formula & space group & theory & reflectivity for light of wavelength 633 nm [%] \\
\hline
monoclinic Y$_5$V$_5$Se$_{12}$S$_8$ & P2$_1$/m & ML-r2SCAN & 33 \\
orthorhombic BaLaSi$_4$ & Pbam & ML-r2SCAN & 52 \\
orthorhombic V$_3$Zn$_3$Ni$_7$Pd$_2$Pt$_{13}$ & Amm2 & ML-r2SCAN & 68 \\
orthorhombic NbI & Pmma & ML-r2SCAN+rVV10 & 37 \\
orthorhombic La$_3$Si$_4$N$_2$ & Immm & ML-r2SCAN & 43 \\
monoclinic GaCu$_3$Zn & C2/m & ML-r2SCAN & 70 \\
tetragonal BaAu$_2$AlCu & I$\bar{4}$m2 & ML-r2SCAN & 67 \\
FePd2Be15 & P3m1 & ML-r2SCAN & 50 \\
hexagonal Mg$_2$Sc$_3$Zn$_8$Co$_{30}$Ru$_8$ & P6$_3$/mmc & ML-r2SCAN & 62 \\
orthorhombic CaNiPtIn$_5$ & Imm2 & ML-r2SCAN & 64 \\
monoclinic ScPdSn & P2/m & ML-r2SCAN & 52 \\
hexagonal TaMoRh$_6$ & P$\bar{6}$m2 & ML-r2SCAN & 63 \\
orthorhombic Ca$_2$SrMg$_2$ & Cmmm & ML-r2SCAN & 68 \\
monoclinic Mg$_4$Ge$_8$Pd$_5$Pt$_5$ & P2$_1$/c & ML-r2SCAN & 58 \\
NbCoNiAl & F-43m & ML-r2SCAN & 48 \\
Mg2Ni3P & P63/mmc & ML-r2SCAN & 54 \\
orthorhombic Rh$_2$FeB$_2$ & Immm & ML-r2SCAN & 55 \\
tetragonal Tb$_2$AuSb$_4$ & P$\bar{4}$m2 & ML-r2SCAN+rVV10 & 48 \\
tetragonal Y$_2$CuAl$_7$ & P$\bar{4}$m2 & ML-r2SCAN & 62 \\
orthorhombic Mn$_2$Nd$_2$Ge$_3$ & Cmcm & ML-r2SCAN & 49 \\
tetragonal Ca$_2$Cu$_3$SnGe$_4$ & P$\bar{4}$m2 & ML-r2SCAN & 52 \\
La2Co6Cu & P-3m1 & ML-r2SCAN & 57 \\
Ca4PtAu3 & Pmm2 & ML-r2SCAN & 46 \\
tetragonal YSc$_2$Au$_2$ & P4/mbm & ML-r2SCAN & 62 \\
V2GaCu6Ni6Pd9 & P3m1 & ML-r2SCAN & 68 \\
orthorhombic Pd$_2$SnSi & Pmn2$_1$ & ML-r2SCAN & 56 \\
rhombohedral CaYRh & R$\bar{3}$m & ML-r2SCAN+rVV10 & 51 \\
hexagonal Ti$_4$GeSiC$_2$ & P$\bar{6}$m2 & ML-r2SCAN & 49 \\
orthorhombic MgSn$_2$Pd$_3$ & Immm & ML-r2SCAN+rVV10 & 63 \\
monoclinic Y$_2$MnSiSn$_5$ & C2 & ML-r2SCAN & 61 \\
orthorhombic HfRhZn$_2$ & Pmmn & ML-r2SCAN & 53 \\
cubic HfTiTc$_2$ & Fm$\bar{3}$m & ML-r2SCAN & 44 \\